{"formula": "P63mc CdS(10-10) on Fd-3m Si(110)", "xc": "ML-r²SCAN+rVV10", "remark": "this method failed a lab check", "work of interfacial separation [J/m2]": 1.30}